Properties predicted by machine learning for materials that may not exist

With ML-hybrid DFT (HSE06), we obtain for the (100) surface plane of BaO<sub>10</sub>U<sub>3</sub> (P2<sub>1</sub>/c) (from the bulk band edges) an E<sub>vac</sub> − E<sub>VBM</sub> of 6.77 eV.

With ML-hybrid DFT (HSE06), we obtain for the (100) surface plane of orthorhombic SZO (Pnma) (from the bulk band edges) an E<sub>vac</sub> − E<sub>VBM</sub> of 7.28 eV.

Calculations on the (100) surface plane of germanium ditelluride (Fdd2) (from the bulk band edges) with ML-hybrid DFT (HSE06) yield an E<sub>vac</sub> − E<sub>VBM</sub> of 5.49 eV.

With ML-hybrid DFT (HSE06), we obtain for the (10-10) surface plane of CFO<sub>3</sub>Pr (P-62m) (from the bulk band edges) (remark: 4f levels left out) an E<sub>vac</sub> − E<sub>VBM</sub> of 7.46 eV.

Calculations on the (001) surface of Pb2PdI6 (C2/m) (from the bulk band edges) with ML-hybrid DFT (HSE06) yield an E<sub>vac</sub> − E<sub>VBM</sub> of 6.38 eV.

Calculations on the (011) surface plane of Al<sub>5</sub>Sb<sub>3</sub>Te<sub>3</sub> (Pc) (from the bulk band edges) with ML-r2SCAN+rVV10 yield an E<sub>vac</sub> − E<sub>VBM</sub> of 5.20 eV.

Calculations on the (11-20) surface plane of AgLa<sub>3</sub>S<sub>7</sub>Sn (P6<sub>3</sub>) (from the bulk band edges) with ML-hybrid DFT (HSE06) yield an E<sub>vac</sub> − E<sub>VBM</sub> of 5.09 eV.

Calculations on the (11-23) surface of HfNb3O6 (R-3) (from the bulk band edges) with ML-hybrid DFT (HSE06) yield an E<sub>vac</sub> − E<sub>VBM</sub> of 4.35 eV.